Machine-learning estimates for real and hypothetical materials (not calculations):

ML-r²SCAN+rVV10 and r²SCAN predicts that C2H4B2O2 (P1, No. 1) has a polaronic binding energy of a conduction electron of 139 meV. ML-r²SCAN+rVV10 and r²SCAN predicts that Bi2S2Se (P2_1/m, No. 11) has a polaronic binding energy of a conduction electron of 21 meV. ML-r²SCAN predicts that BiSnSbO6 (C2, No. 5) has a polaronic binding energy of a conduction electron of 107 meV. ML-r²SCAN predicts that Na2AlBS4 (I-4, No. 82) has a polaronic binding energy of a conduction electron of 74 meV. ML-r²SCAN gives Tm3Au3Sb4 (I-43d, No. 220) a polaronic binding energy of a conduction electron of 1 meV. ML-r²SCAN gives Ba4TiIr2O12 (P6_3mc, No. 186) a polaronic binding energy of a conduction electron of 159 meV. ML-r²SCAN gives Sr3W2O9 (C2/c, No. 15) a polaronic binding energy of a conduction electron of 242 meV. ML-r²SCAN+rVV10 and r²SCAN predicts that Tl2TiS3 (P2_1/m, No. 11) has a polaronic binding energy of a conduction electron of 60 meV.